{"compound": "strontium pyrotantalate", "space_group": "C2/m", "system": "vacant oxygen site", "method": "ML-DD-RSH-CAM", "remark": "further charges may be stable", "transition level above valence band (0/-1) [eV]": 7.21}
{"compound": "strontium disulfide", "space_group": "C2/c", "system": "arsenic dopant on a sulfur site", "method": "ML-r²SCAN+rVV10 with HSE06 band edges", "remark": "further charges may be stable", "transition level above valence band (0/-1) [eV]": 1.45}
{"compound": "Ca2PF", "space_group": "I4_1/amd", "system": "vacant fluorine site", "method": "ML-r²SCAN with HSE06 band edges", "remark": "further charges may be stable", "transition level above valence band (0/-1) [eV]": 2.04}
{"compound": "Ge(SeO3)2", "space_group": "Pa-3", "system": "hydrogen at an interstitial site", "method": "ML-r²SCAN with HSE06 band edges", "remark": "further charges may be stable", "transition level above valence band (0/-1) [eV]": 4.12}
{"compound": "ZnAu2O4", "space_group": "I41/a", "system": "Al on Zn's site", "method": "ML-HSE06", "remark": "further charges may be stable", "transition level above valence band (0/-1) [eV]": 2.63}
{"compound": "Fr2KGa3F12", "space_group": "R-3m", "system": "Fr on K's site", "method": "ML-HSE06", "remark": "further charges may be stable", "transition level above valence band (0/-1) [eV]": 7.51}
{"compound": "lanthanum(III) bromide", "space_group": "P6_3/m", "system": "lanthanum self-interstitial", "method": "ML-DD-RSH-CAM", "remark": "further charges may be stable", "transition level above valence band (0/-1) [eV]": 5.60}
{"compound": "Cd3Te2Se", "space_group": "Cc", "system": "lithium dopant on a cadmium site", "method": "ML-HSE06", "remark": "further charges may be stable", "transition level above valence band (0/-1) [eV]": 0.03}